Sc2MnAg (111) [P4/mmm]
functional: ML-DFT (r2SCAN)
adsorption energy of H by r2SCAN: -0.93 eV

yttrium(III) telluride (001) [Fddd]
functional: an ML model of the study of adsorption in HSE06 (starting from r2SCAN's structures)
adsorption energy of CO by HSE06: -0.55 eV

LaNb3O6 (0001) [P6322]
functional: an ML model of the study of adsorption in HSE06 (starting from r2SCAN's structures)
adsorption energy of F by HSE06: -2.00 eV

GdIrCu (013) [Imma]
functional: ML-RPBE
adsorption energy of H by RPBE: -0.75 eV